Estimates for ideal, clean interfaces

* cubic RuAl(110)/cubic SrMg(110) stack: ML-predicted r2SCAN+rVV10 work of separation (WoS) 2.4 J m⁻²
* R-3m PdCoO2(01-12) on Fm-3m Pb(100): ML-predicted r2SCAN+rVV10 work of separation (WoS) 1.3 J m⁻²
* tetragonal Sn(100)/rhombohedral NaTmS2(10-14) stack: ML-predicted r2SCAN+rVV10 (remark: this method failed a lab check: work of separation) work of separation (WoS) 0.64 J m⁻²
* tetragonal Sr2ZnN2(001)/tetragonal InGaP2(112) [zincblende (110)] stack: ML-predicted r2SCAN+rVV10 work of separation (WoS) 0.58 J m⁻²